Estimates for ideal, clean interfaces

compound; theory; remark; result
Zn(0001)/CrB-structured YSi(010) stack; estimated r2SCAN+rVV10; this method has passed no lab check, and failed one on pairs that react; ideal work of separation (W_sep) 1.86 J/m²
α-Ti3SiC2(10-12)/tetragonal MgH2(110) interface; estimated r2SCAN+rVV10; this method failed a lab check: work of separation; separation work 1.68 J/m²
fcc Cu(111)/rhombohedral Bi2Te2S(0001) interface; estimated r2SCAN+rVV10; this method failed a lab check: work of separation; separation work 0.9 J/m²
hexagonal MoP(10-11)/orthorhombic CaCl2(100) interface; estimated r2SCAN+rVV10; this method failed a lab check: work of separation; separation work 0.8 J/m²